These calculated values have been blurred a little, so none is exact

{"compound": "ferroelectric orthorhombic hafnium oxide", "system": "(La_Hf–F_O) defect complex", "method": "approximate DFT-HSE06", "complex binding energy (isolated defects minus complex) for F_O^- + La_Hf^- ⇌ (F_O–La_Hf)^2- [eV]": 0.36}
{"compound": "4H-SiC", "space_group": "P63mc", "system": "Cl on C's site next to a vacancy of C", "method": "approximate DFT-HSE06", "remark": "Cl_C–v_C(+5) may not be converged; Cl_C–v_C(+4) may not be converged", "(5+/4+) defect level below the bottom of the conduction band [eV]": 2.93}